compound, symmetry, method, universal elastic anisotropy index
LaP2Cu2, C2/m, ML-r²SCAN, 1.0